Surrogate-model predictions

orthorhombic ScGe(010)/rhombohedral NiCl₂(0001) by ML-r²SCAN+rVV10 (remark: this method failed a lab check: work of separation) → work of separation 0.4 J/m²